Estimates, from a fitted model

For each compound: ML-estimated band gap [eV]; ML-estimated Young's modulus [gigapascals]; ML-estimated formation energy [eV/atom]
Ag$_3$Sb$_{0.97}$Zr$_{0.03}$Se$_4$: 0.81 29 -0.17
Sn$_{0.62}$Ge$_{0.38}$S: 1.31 48 -0.48
InHS3O8: 4.68 28 -1.36
dysprosium indate: 3.65 170 -2.92
PdGa$_2$S$_4$: 1.79 55 -0.83
KLaMo$_2$O$_8$: 4.01 72 -2.55
Cu$_{0.5782}$Ni$_{0.0118}$Ga$_{0.575}$Ge$_{0.42}$S$_2$: 2.33 76 -0.64
ZrNF (R-3m): 3.13 210 -2.81
HfAg$_7$Se$_5$I: 0.97 37 -0.43
calcium molybdenum nitride Ca$_3$MoN$_4$: 2.66 100 -1.12
potassium hexachlororuthenate(IV): 1.77 20 -1.48
gadolinium erbium tin oxide Gd$_{1.4}$Er$_{0.6}$Sn$_2$O$_7$: 4.82 230 -2.89
MgSb2Te: 0.55 52 -0.44
CsY$_{0.9}$Sm$_{0.1}$HgSe$_3$: 2.47 40 -1.40
BaEr2Co6S13: 0.53 110 -1.07
aluminum tin mercury sulfide Al$_2$SnHg$_6$S$_{11}$: 2.00 46 -0.55
strontium aluminum bismuth selenide Sr$_2$AlBiSe$_5$: 1.90 55 -1.40
Tb₃BSeO₉: 4.60 140 -2.95
P$_2$I$_5$Br$_3$: 2.33 13 -0.24
GeNaSe$_4$Sm: 2.15 38 -1.23
HfS$_{1.5}$Te$_{0.5}$: 1.04 57 -1.59
CdBi$_2$S$_6$: 1.15 54 -0.36
WMnCa₂O₇: 1.98 200 -2.70
Ge$_3$Bi$_{1.92}$Sb$_{0.08}$Te$_6$: 0.27 52 -0.23
barium lanthanum tantalum oxide Ba$_2$LaTaO$_6$: 4.48 130 -3.41
CrBi2Br2O11: 2.68 50 -0.68
niobium silver fluoride Nb$_3$AgF$_8$: 1.70 80 -2.68
TlIn5S8: 2.01 53 -0.72
sodium magnesium tin sulfide Na$_2$MgSnS$_4$: 2.85 38 -1.18
strontium silver sulfide SrAg$_2$S$_2$: 2.10 63 -1.05
Zn$_{0.9}$S$_{0.85}$Ga$_{0.15}$P$_{0.1}$: 2.69 90 -0.92